- Ba2Sr2As2O (I4/mmm): ML-r2SCAN with spin–orbit coupling spin splitting ΔEVB 0.00 meV
- Mg4Ta3SnBa2 (P-4m2, tetragonal): ML-r²SCAN average interband dielectric loss factor ε″ over the 800–2500 nm band 28.6
- Hf2FePtBi2 (I-42d): ML-r²SCAN in-plane (ab) electron effective mass 0.166 m_e
- Ta3YO9 (R-3m, rhombohedral): ML-HSE06 density 7.60 g/cm^3
- Ba4Ge2Bi5 (P2/m): ML-r2SCAN+rVV10 absorptive part of the interband relative permittivity at 3 eV 10.4
- YCo2Ge2 (P4/nmm): ML-r²SCAN cell volume per atom 15.7 A^3/atom
- Pd3Ba2Sb (R-3m, rhombohedral): ML-r²SCAN elastic stiffness C11 102 GPa
- In5PtLa (P4/mmm, tetragonal): ML-r²SCAN ρλ along the worst axis 23.0 ×10⁻¹⁶ Ω m²
- Pt8LaZn3 (R3m, rhombohedral): ML-r²SCAN absorptive part of the interband relative permittivity at 1 eV 39.8
- MnTiO3(01-12)/Sc2Se3(111): ML-r2SCAN+rVV10 with HSE06 band edges conduction-band edge of MnTiO3 above that of Sc2Se3 0.84 eV
- CaPt2Si (Pnma): ML-r²SCAN unscreened Drude plasma frequency ħω_p 3.79 eV
- K2TeI2Rb4 (R-3, rhombohedral): ML-r2SCAN+rVV10 hole DOS mass mdh 9.0 m_e
- ordered GeSe0.5Te0.5 (Pmc21, orthorhombic), (012) slab, from the bulk band edges: ML-r2SCAN+rVV10 conduction band minimum below the vacuum level 4.22 eV
- Mo2InGdO8 (P-3m1, trigonal): ML-r2SCAN with spin–orbit coupling spin-orbit-induced spin splitting in the conduction band 0.0 meV
- Mo4TmNa5O16 (I41/a, tetragonal): ML-r²SCAN in-plane (ab) electron effective mass 4.0 m_e
- ZnSn2Mn (Pmma, orthorhombic): ML-r²SCAN energetic preference for ferromagnetism over the lowest-lying alternative ordering -35 meV per magnetic atom